Crystal & Space group & Theory & Remark & Highest optical phonon frequency at Γ [cm-1] \\
\hline
Th$_3$BiSb$_3$ & R3 & ML-r2SCAN meta-GGA & without LO-TO splitting & 145 \\
SrCuTiS$_3$ & Cmcm & ML-r2SCAN meta-GGA & without LO-TO splitting & 334 \\
ordered K$_{0.25}$Rb$_{0.75}$LiThSe$_3$ & P2$_1$/c & ML-r²SCAN+rVV10 & without LO-TO splitting & 343 \\
Al$_5$Si$_3$ & P6$_3$/mcm & ML-r2SCAN meta-GGA & without LO-TO splitting & 412 \\
BaOsSbO$_6$ & P-31c & ML-r2SCAN meta-GGA & without LO-TO splitting & 708 \\
Y$_6$MnSb$_2$S$_{14}$ & P3 & ML-r2SCAN meta-GGA & without LO-TO splitting & 355 \\
TiBr$_3$ & P6$_3$/mcm & ML-r²SCAN+U+rVV10 & without LO-TO splitting & 287 \\
Cd$_{14}$W$_3$Se$_{12}$S$_8$ & R3 & ML-r²SCAN+rVV10 & without LO-TO splitting & 357 \\
AgClF$_6$ & P-1 & ML-r2SCAN meta-GGA & without LO-TO splitting & 645 \\
Ti$_3$Pd$_4$Sb$_4$ & Pm & ML-r2SCAN meta-GGA & without LO-TO splitting & 248 \\
Ca$_3$Hf$_2$O$_7$ & I4/mmm & ML-r²SCANh & without LO-TO splitting & 761 \\
BaNiSi$_2$O$_6$ & C2/c & ML-r²SCAN+U & without LO-TO splitting & 1045 \\
LiSnSe$_2$ & P-1 & ML-r²SCAN+rVV10 & without LO-TO splitting & 304 \\
Ag6CuB4O10 & #2 & ML-r2SCAN meta-GGA & without LO-TO splitting & 1387 \\
MgTaNbO$_6$ & P-42$_1$m & ML-r²SCANh & without LO-TO splitting & 897 \\
K$_3$I$_2$Cl & P-3m1 & ML-r²SCAN+rVV10 & without LO-TO splitting & 167 \\